Machine-learning estimates, not calculations

diamond cubic Si (space group Fd-3m), lithium at an interstitial site paired with chromium at an interstitial site
functional: ML-estimated HSE06
binding energy (positive if they attract) (between neutral defects): 0.34 eV

2H-MoS2 (space group P63/mmc), Fe on Mo's site next to Lu on Mo's site
functional: ML-estimated HSE06
binding energy (positive if they attract) (Fe_Mo(0) + Lu_Mo(-1) → Fe_Mo–Lu_Mo(-1)): -0.03 eV

monoclinic ZrO2, vacancy on the zirconium sublattice paired with a vacancy on the oxygen sublattice
functional: estimated HSE06
binding energy (positive if they attract) (v_O(+2) + v_Zr(-2) → v_O–v_Zr(0)): 2.3 eV

alpha-Al2O3 (space group R-3c), As on Al's site next to Be on Al's site
functional: surrogate HSE06
binding energy (positive if they attract) (As_Al(+2) + Be_Al(+1) → As_Al–Be_Al(+3)): -0.26 eV

monoclinic Ga2O3, scandium-on-gallium substitution paired with a sulfur-on-oxygen substitution
functional: surrogate HSE06
binding energy (positive if they attract) (S_O(0) + Sc_Ga(0) → S_O–Sc_Ga(0)): -0.31 eV

zinc-blende GaAs (space group F-43m), F on As's site next to interstitial Fe
functional: estimated HSE06
binding energy (positive if they attract) (between neutral defects): 0.82 eV

monoclinic HfO2 (space group P21/c), B on Hf's site next to N on O's site
functional: ML-predicted HSE06
binding energy (positive if they attract) (B_Hf(+1) + N_O(+4) → B_Hf–N_O(+5)): 3.77 eV

α-quartz SiO2 (space group P3_221), vacancy on the oxygen sublattice paired with a tin-on-silicon substitution
functional: estimated HSE06
binding energy (positive if they attract) (Sn_Si(0) + v_O(0) → Sn_Si–v_O(0)): 1.89 eV

wurtzite GaN (space group P63mc), Ba on Ga's site next to Mn on Ga's site
functional: ML-estimated HSE06
binding energy (positive if they attract) (Ba_Ga(0) + Mn_Ga(0) → Ba_Ga–Mn_Ga(0)): 1 eV

bixbyite In2O3, oxygen self-interstitial paired with a sulfur-on-oxygen substitution
functional: ML-predicted HSE06
binding energy (positive if they attract) (S_O(+2) + O_i(0) → S_O–O_i(+2)): 1.98 eV

C (space group Fd-3m), Pd on C's site next to Si on C's site
functional: ML-HSE06
binding energy (positive if they attract) (Pd_C(-1) + Si_C(0) → Pd_C–Si_C(-1)): -0.28 eV

anatase TiO2 (space group I41/amd), Ge on Ti's site next to La on Ti's site
functional: surrogate HSE06
binding energy (positive if they attract) (Ge_Ti(0) + La_Ti(+1) → Ge_Ti–La_Ti(+1)): 0.32 eV